Machine-learning estimates, not calculations

Task: estimate the ML-r2SCAN+rVV10 result for Pm-3m Ba3SnO(110) on P63/mcm Ti5Si3(10-11).
Answer: work of interfacial separation 1.4 J m-2

Task: estimate the ML-r2SCAN+rVV10 result for the hexagonal Pt2Si3 (0001)/orthorhombic Ag2GeS3 (010) interface (remark: this method failed a lab check: work of separation).
Answer: work of interfacial separation 1.6 J m-2

Q: What does ML-r2SCAN+rVV10 give for Pm-3m Cu3Au(111) on P63/mmc Tb(0001)?
A: The work of interfacial separation is 3 J m-2.

Task: estimate the ML-r2SCAN+rVV10 result for the rhombohedral Th3N4 (01-15)/cubic PbS (111) interface.
Answer: work of interfacial separation 0.4 J m-2

Q: What does ML-r2SCAN+rVV10 give for the B2 TiRe (110)/hexagonal Mo2GaC (0001) interface?
A: The work of interfacial separation is 5.9 J m-2.

Q: What does ML-r2SCAN+rVV10 give for the hexagonal Dy (0001)/rhombohedral La4Ti3O12 (01-12) interface (remark: this method failed a lab check: work of separation)?
A: The work of interfacial separation is 2 J m-2.

Q: What does ML-r2SCAN+rVV10 give for the cubic ScAs (100)/orthorhombic PtGe (001) interface?
A: The work of interfacial separation is 1.2 J m-2.

Q: What does ML-r2SCAN+rVV10 give for P4/mmm TiAl(101) on Pm-3m Pd3Sn(111)?
A: The work of interfacial separation is 3.8 J m-2.